Estimates from a network trained on simulations for materials that may not exist (not first-principles results):

FeNiSbO6 [P-31c, #163]; ML-hybrid DFT (HSE06); predicted bandgap 0.23 eV
As0.26Sb0.28Te0.46 glass; ML-r2SCAN+rVV10 (remark: a learned potential made the glass); Young's modulus 22.2 GPa